# Output of a DFT surrogate for materials that may not exist (not first-principles results)

GaNaSi2Se6 (space group Cc); ML-HSEsol; static dielectric constant 8
TlSnF4·2H2O (space group C2/c); ML-r²SCAN+U and HSE06; static dielectric constant 12
Si3N4 (space group P6_3/m); ML-HSE06; static dielectric constant 8
La3Ti3Fe2Au3O18 (space group P1); ML-PBEsol+U; static dielectric constant 32
strontium manganese nitride Sr5Mn2N6 (space group C2/c); ML-r2SCAN; static dielectric constant 19
magnesium selenide MgSe (space group Fm-3m); ML-r²SCAN and r²SCAN+rVV10; static dielectric constant 17
potassium actinium zirconium oxide K2Ac2Zr3O10 (space group P-1); ML-r2SCAN; static dielectric constant 27
tantalum tungsten oxide TaWO5 (space group P-1); ML-r2SCAN; static dielectric constant 37
Ca2Ge3O8 (space group R-3c); ML-r2SCAN; static dielectric constant 11
sodium indium vanadium fluoride Na2InVF8 (space group Cmmm); ML-r²SCAN+U+rVV10 and HSE06; static dielectric constant 5.8
silver tin sodium phosphide Ag3Sn2Na3P6 (space group Fm-3m); ML-r2SCAN; static dielectric constant 19
Li2YCuBr6 (space group C2); ML-r²SCAN+rVV10; static dielectric constant 8
potassium silver arsenide K2AgAs (space group Cmcm); ML-r²SCAN+rVV10; static dielectric constant 11
ZrBi2O4Se (space group P4/mmm); ML-r²SCANh; static dielectric constant 64
Rb4WS5 (space group P21); ML-r2SCAN; static dielectric constant 7
potassium calcium tantalum oxide K2CaTa2O7 (space group I4/mmm); ML-r2SCAN; static dielectric constant 49
sodium cadmium oxide Na2CdO2 (space group I4/mmm); ML-r²SCAN and r²SCAN+rVV10; static dielectric constant 7
calcium tantalum vanadium oxide Ca2TaVO6 (space group P2_1/c); ML-r²SCAN+U and HSE06; static dielectric constant 24
potassium calcium magnesium fluoride K3CaMg2F9 (space group P-3m1); ML-r2SCAN; static dielectric constant 8
copper manganese indium telluride CuMnInTe3 (space group Cm); ML-r²SCAN+rVV10 and PBEsol+U; static dielectric constant 13
PuOF2 (space group Immm); ML-r²SCAN+rVV10 and HSE06; static dielectric constant 12
Cu2Ca7O9 (space group P-1); ML-r²SCAN and HSE06; static dielectric constant 14
FZn2GaTe4 (space group P-1); ML-r²SCAN+rVV10; static dielectric constant 12
MoSrON2 (space group P1); ML-r2SCAN; static dielectric constant 35